# Neural-network predictions for materials that may not exist

With ML-DFT-HSE06, we obtain for C-site Cu in LiB13C2 (space group Imma) (remark: further charges may be stable) a transition level above valence band (0/-1) of 1.61 eV. With ML-r²SCAN+rVV10, we obtain for ordered W0.25Mo0.75Se2 (space group P-6m2) a mean electron mass of 0.78 m_e. With ML-DFT-HSE06, we obtain for BaAg2SnS4 (space group I222) an estimated band gap of 1.35 eV. Calculations on yttrium tungsten molybdenum oxide (YW2MoO8) (space group P2/c) with ML-r²SCAN+U yield a mean electron mass of 4.4 m_e. Calculations on the (103) surface plane of CoRh3Zn2 intermetallic (space group P4/mmm) with ML-DFT-r2SCAN yield a surface energy of 1.97 J/m2. Calculations on RhBiFeCrO7 (space group Fd-3m) with ML-DFT-r2SCAN yield a shear modulus of 92 GPa. Calculations on Cs3RbPb2Ge2 (space group C2) with ML-r²SCAN+rVV10 yield a shear modulus of 5.9 GPa. Calculations on the Pd–Si exchange defect in erbium palladium silicide (ErPd2Si) (space group Pnma) (charge: 0) with ML-DFT-r2SCAN yield an energy to exchange two nearby atoms of 1.78 eV.